# ML estimates for real and hypothetical materials (not simulated directly)

Calculations on a MoSi2 (110) contact to single-layer MoSe2 with ML-r2SCAN+rVV10 with HSE06 band edges (remark: this method failed a lab check) yield an n-type Schottky barrier height of 0.55 eV.
Calculations on a VTe2 contact to single-layer α-In2Se3 (tetrahedral In down) with ML-r2SCAN+rVV10 with HSE06 band edges (remark: this method failed a lab check) yield an n-type Schottky barrier height of 0.87 eV.
With ML-r2SCAN+rVV10 with HSE06 band edges, we obtain for monolayer GaS on Al(100) (remark: this method failed a lab check) an n-type Schottky barrier height of 0.84 eV.
With ML-r2SCAN+rVV10 with HSE06 band edges, we obtain for monolayer antimonene on Au(100) (remark: this method failed a lab check) an n-type Schottky barrier height of 0.79 eV.
Calculations on a Mo (111) contact to single-layer WSSe (S side down) with ML-r2SCAN+rVV10 with HSE06 band edges (remark: this method failed a lab check) yield an n-type Schottky barrier height of 0.65 eV.
With ML-r2SCAN+rVV10 with HSE06 band edges, we obtain for a Ta2Se contact to single-layer MoSSe (Se side down) (remark: this method failed a lab check) an n-type Schottky barrier height of 0.41 eV.
Calculations on a Ta2Se contact to single-layer ZrS3 with ML-r2SCAN+rVV10 with HSE06 band edges (remark: this method failed a lab check) yield an n-type Schottky barrier height of 0.09 eV.
With ML-r2SCAN+rVV10 with HSE06 band edges, we obtain for a Cd (0001) contact to single-layer TiS3 (remark: this method failed a lab check) an n-type Schottky barrier height of 0.17 eV.
With ML-r2SCAN+rVV10 with HSE06 band edges, we obtain for a Pd (111) contact to single-layer GeS (remark: this method failed a lab check) an n-type Schottky barrier height of 1.07 eV.
Calculations on monolayer α-In2Se3 (tetrahedral In down) on Al(111) with ML-r2SCAN+rVV10 with HSE06 band edges (remark: this method failed a lab check) yield an n-type Schottky barrier height of 0.22 eV.
Calculations on a Ga (010) contact to single-layer WSi2N4 with ML-r2SCAN+rVV10 with HSE06 band edges (remark: this method failed a lab check) yield an n-type Schottky barrier height of 1.43 eV.
Calculations on an Ag (100) contact to single-layer ZrS3 with ML-r2SCAN+rVV10 with HSE06 band edges (remark: this method failed a lab check) yield an n-type Schottky barrier height of 0.09 eV.